Estimated by a model fitted to DFT

According to estimated r²SCAN+rVV10, the PtIn₂(111) (Fm3̄m)/ZrNi₃(0001) (P6₃/mmc) interface has a separation work of 2.55 J m⁻².
According to estimated r²SCAN+rVV10, the TiSi₂(001) (Cmcm)/BaTe₂(112) (I4/mcm) interface (remark: this method failed a lab check: work of separation) has a separation work of 0.98 J m⁻².